The (110) surface plane of MgP2O4 [P4_2/mbc] was studied in ML-r2SCAN, where its ionization potential equals 6.26 eV.
The (131) surface plane of Mg6Se5O [C2/m] was studied in ML-r²SCAN+rVV10, where its ionization potential equals 5.40 eV.
Within ML-r2SCAN, the (110) surface plane of AuScW2O8 [P2/c] is found to have an ionization potential of 6.71 eV.
The (01-12) surface plane of Ca3WO6 [R-3] was studied in ML-r²SCAN+rVV10, where its ionization potential equals 4.81 eV.
Within ML-r2SCAN, the (102) surface plane of Ag2TeO3 [P2_1/c] is found to have an ionization potential of 5.29 eV.
The (0001) surface plane of MgGaPSe [R-3m] was studied in ML-r2SCAN, where its ionization potential equals 5.52 eV.
The (010) surface plane of BaLa4Si3O13 [P2_1/m] was studied in ML-r2SCAN, where its ionization potential equals 5.66 eV.
The (101) surface plane of CoFeO2 [P-42_1m] was studied in ML-r2SCAN, where its ionization potential equals 4.34 eV.